ML-r²SCAN+rVV10 predicts that the MgCu2GeTe2S2 (010) surface (Fmm2) has a surface energy per unit area of 0.56 J/m2.

ML-r²SCAN gives the Mn2CoCa (010) surface (Cmcm) a surface energy per unit area of 0.76 J/m2.

ML-r²SCAN gives the Pb2Ni2Mg (102) surface (I4/mmm) a surface energy per unit area of 0.63 J/m2.

ML-r²SCAN+rVV10 predicts that the Sc3MnSe8 (0001) surface (R3m) has a surface energy per unit area of 0.18 J/m2.

ML-r²SCAN gives the RuAl35N36 (110) surface (Cm) a surface energy per unit area of 2.26 J/m2.

ML-r²SCAN gives the Rh2Cr3 (001) surface (I4/mmm) a surface energy per unit area of 2.12 J/m2.

ML-r²SCAN predicts that the (100) surface of Ti8ON3 (Cmmm) has a surface energy per unit area of 2.42 J/m2.

ML-r²SCAN gives the Sn4Rh (011) surface (Ccce) a surface energy per unit area of 0.62 J/m2.

ML-r²SCAN+U predicts that the CrFeF6 (001) surface (P4122) has a surface energy per unit area of 0.78 J/m2.

ML-r²SCAN gives the AlCu3In2 (10-11) surface (R-3m) a surface energy per unit area of 1.00 J/m2.

ML-r²SCAN gives the Ga4Mo5 (310) surface (I4/m) a surface energy per unit area of 1.94 J/m2.

ML-r²SCAN+rVV10 gives the Sc3As (001) surface (Cmcm) a surface energy per unit area of 1.44 J/m2.

ML-r²SCAN+rVV10 gives the Cu3VAsO8 (111) surface (Pn-3) a surface energy per unit area of 1.06 J/m2.

ML-r²SCAN predicts that the Zn4CuNi (20-1) surface (C2/m) has a surface energy per unit area of 1.27 J/m2.

ML-r²SCAN predicts that the Mn3MoZr2Ge4 (010) surface (C222) has a surface energy per unit area of 1.52 J/m2.

ML-r²SCAN predicts that the (21-1) surface of Th3NbMo7W (C2/m) has a surface energy per unit area of 2.17 J/m2.